Surrogate-model predictions

At the ML-r2SCAN level, Co migration by the interstitial mechanism in SiC (F-43m) (3C, charge +1) shows a kinetic barrier to long-range diffusion of 2.46 eV.

At the ML-estimated HSE06 level, one Ga atom in place of a host Hf atom and Be occupying one Hf site side by side in hafnon, HfSiO4 shows a complex binding energy with E_F at the conduction band's bottom of -1.42 eV.

At the ML-estimated HSE06 level, the Ni interstitial immediately neighbouring one Na atom in place of a host Mg atom in rock-salt MgO shows a neutral binding energy of 4.53 eV.

At the ML-predicted HSE06 level, the V_Hf-Ni_i pair in monoclinic HfO2 (remark: shallow levels aren't counted) shows a -1/-2 ionization level above the VBM of 1.97 eV.